Estimated by a model fitted to DFT

Calculations on the gold-palladium pair (Au$_{\mathrm{Si}}$–Pd$_{\mathrm{Si}}$) in diamond cubic elemental silicon (space group Fd$\bar{3}$m) with surrogate HSE06 hybrid DFT yield a complex binding energy (isolated defects minus complex) for Fermi energy at the conduction band edge of 1.37 eV.
With ML-HSE06 hybrid DFT, we obtain for a pair made of substitutional tin and the vanadium interstitial in diamond-cubic germanium a complex binding energy (isolated defects minus complex) for neutral pair from neutral constituents of 0.08 eV.